Machine-learning estimates, not calculations

[ML-estimated r2SCAN+rVV10] cubic ZnSe (110) with an anti-ThCr2Si2-type Gd2BiO2 (101) overlayer (remark: this method failed a lab check: work of separation): work of separation = 0.61 J/m²
[ML-estimated r2SCAN+rVV10] cubic ScNiSb (100) with a h-YInO3 (10-10) overlayer: work of separation = 1.86 J/m²
[ML-estimated r2SCAN+rVV10] Fm-3m ZrC(100) on Pm-3m CoGa(111): work of separation = 3.66 J/m²
[ML-estimated r2SCAN+rVV10] rhombohedral RbHoSe2 (10-11) with a L12 CuAu3 (100) overlayer (remark: this method failed a lab check: work of separation): work of separation = 0.98 J/m²
[ML-estimated r2SCAN+rVV10] trigonal ZrS2 (0001) with a monoclinic Ta2O5 (100) overlayer: work of separation = 0.28 J/m²
[ML-estimated r2SCAN+rVV10] tetragonal AgInS2 (110) with a cubic RbAu (110) overlayer: work of separation = 0.86 J/m²
[ML-estimated r2SCAN+rVV10] P63/mmc Mo2GaC(0001) on R-3m MoB2(01-12): work of separation = 4.53 J/m²
[ML-estimated r2SCAN+rVV10] monoclinic La2Si2O7 (001) with a grossite CaAl4O7 (100) overlayer: work of separation = 1.66 J/m²
[ML-estimated r2SCAN+rVV10] Pm-3m YZn(110) on Cmcm NaAlF4(010) (remark: this method failed a lab check: work of separation): work of separation = 0.7 J/m²
[ML-estimated r2SCAN+rVV10] rhombohedral RbSmS2 (10-14) with a bcc V (100) overlayer (remark: this method failed a lab check: work of separation): work of separation = 1.69 J/m²
[ML-estimated r2SCAN+rVV10] fcc Pt (100) with a cubic YMg (100) overlayer: work of separation = 4.95 J/m²
[ML-estimated r2SCAN+rVV10] Hf(0001) on LiCl(110) (rock salt structure) (remark: this method failed a lab check: a work of adhesion's change between two substrates): work of separation = 0.79 J/m²
[ML-estimated r2SCAN+rVV10] hexagonal Mg (10-10) with a cubic ZrRu (110) overlayer: work of separation = 2.56 J/m²
[ML-estimated r2SCAN+rVV10] C (111) (diamond type)/Tl (0001) interface (remark: this method failed its lab check): work of separation = 0.66 J/m²
[ML-estimated r2SCAN+rVV10] CrB-type TaB (101)/CuZn (110) interface (remark: this method has passed no lab check, and failed one on pairs that react): work of separation = 3.34 J/m²
[ML-estimated r2SCAN+rVV10] Y-terminated aluminium diboride-type YB2 (11−21)/Pb (001) interface (remark: this method has passed no lab check, and failed one on pairs that react): work of separation = 1.45 J/m²